ML-r2SCAN gives hexagonal Cu3C4 [P63/mmc] an estimated band-gap energy of 0.00 eV.
ML-r2SCAN+rVV10 gives monoclinic Ca5PbBr12 [C2/m] an estimated band-gap energy of 4.21 eV.
ML-r2SCAN gives orthorhombic YMn6Zn6 [Immm] an estimated band-gap energy of 0.00 eV.
ML-r2SCAN gives ThPuO4 [Cm] an estimated band-gap energy of 1.12 eV.
ML-r2SCAN+rVV10 predicts that tetragonal Gd3IrTe2 [I4/mmm] has an estimated band-gap energy of 0.00 eV.
ML-r2SCAN gives tetragonal TaVAl2 [I4/mmm] an estimated band-gap energy of 0.00 eV.
ML-r2SCAN gives Y5Hf6AlRh3 [P63/mmc] an estimated band-gap energy of 0.00 eV.
ML-r2SCAN gives orthorhombic Al4Si9Se9S15 [Cmcm] an estimated band-gap energy of 2.57 eV.
ML-r2SCAN predicts that triclinic Mg9Ta5Mn6N15Cl10 [P-1] has an estimated band-gap energy of 0.83 eV.
ML-r2SCAN+rVV10 gives rhombohedral NaCdCl3 [R-3] an estimated band-gap energy of 4.47 eV.
ML-r2SCAN gives La5Ga2P [Amm2] an estimated band-gap energy of 0.00 eV.
ML-r2SCAN gives Rb2Mg(TeO3)2 [R-3m] an estimated band-gap energy of 4.21 eV.
ML-r2SCAN+U predicts that triclinic Li5Mn9TiO20 [P1] has an estimated band-gap energy of 0.86 eV.
ML-r2SCAN predicts that monoclinic Zn6GaAlSb4Te5 [P2/m] has an estimated band-gap energy of 0.84 eV.
ML-r2SCAN predicts that Rb2LaGdO4 [P-3m1] has an estimated band-gap energy of 3.78 eV.
ML-r2SCAN gives Tb3NbRu6Rh2 [P1] (remark: 4f levels left out) an estimated band-gap energy of 0.00 eV.
ML-r2SCAN gives monoclinic Ba4RhAu2 [C2/m] an estimated band-gap energy of 0.00 eV.
ML-r2SCAN+rVV10 gives orthorhombic SnNb2O7 [Pnna] an estimated band-gap energy of 2.96 eV.
ML-r2SCAN predicts that Mo3Fe20C6 [Fm-3m] has an estimated band-gap energy of 0.00 eV.
ML-r2SCAN gives hexagonal LaBi2O4Re [P-6m2] an estimated band-gap energy of 0.00 eV.
ML-r2SCAN predicts that monoclinic CuAu2Mg2 [C2/m] has an estimated band-gap energy of 0.00 eV.
ML-r2SCAN gives orthorhombic Sr2CdCuAgSb [Cmc21] an estimated band-gap energy of 0.00 eV.
ML-r2SCAN predicts that rhombohedral Pt3Co4Zn [R-3m] has an estimated band-gap energy of 0.00 eV.
ML-r2SCAN predicts that orthorhombic Ra2Ca2Ti2As4P [Pmmm] has an estimated band-gap energy of 0.00 eV.